a-S-Ge-Si-Se (25 at.% Ge, 16 at.% Si and 10 at.% Se, balance S); ML-r2SCAN+D3 (remark: a learned potential made the glass); estimated bandgap energy with band tails omitted: 2.2 eV